- SrZr0.5Ti0.5O3/LaAl0.5Lu0.5O3 on SrZrO3(001): an ML model of a dielectric-dependent hybrid with spin–orbit coupling (remark: this method failed a lab check) Ec(second layer) - Ec(first layer) 2.22 eV
- tetragonal SiB24C [P-4n2]: ML-r2SCAN+rVV10 estimated band gap 1.88 eV
- tetragonal Sc5GeTe4 [I4/m]: ML-r2SCAN+rVV10 bulk elastic modulus 69 GPa
- triclinic KRbCr4B2O16 [P-1], point defect V_{Cr}: ML-HSE (remark: further charges may be stable) acceptor ionization energy (0/−1) 3.05 eV
- CsPbCl3(100) (Pm-3m) on top of PbS(110) (Fm-3m): ML-r2SCAN+rVV10 with HSE06 band edges Ev(film) - Ev(substrate) -0.33 eV
- orthorhombic Rh2PtSn2 [Cmc2_1], (510) slab: ML-r²SCAN surface energy σ 1.33 J m-2
- cubic PtC2 [Pa-3], (100) slab: ML-r²SCAN surface energy σ 0.52 J m-2
- tetragonal Y2ScInC [P4/mmm], (101) slab: ML-RPBE E_ads of OH (RPBE) -2.25 eV
- C(0001) (P6_3/mmc) deposited on SrCl2(111) (Fm-3m): ML-r2SCAN+rVV10 (remark: this method failed a lab check) ideal work of separation (W_sep) 0.23 J m-2
- orthorhombic CsTaB2O6 [Pmn2_1], point defect Se_{O}: ML-HSE (remark: further charges may be stable) acceptor ionization energy (0/−1) 4.54 eV
- a-Sc2Hf2O7 on top of GaN: ML-r2SCAN with hybrid band edges (remark: a learned potential made the glass; this method failed a lab check) electron injection barrier 1.80 eV
- rhombohedral BeZnS2 [R3m], S_{i} migration, path: the easiest: ML-r2SCAN+rVV10 on a learned potential's paths activation energy for migration 0.32 eV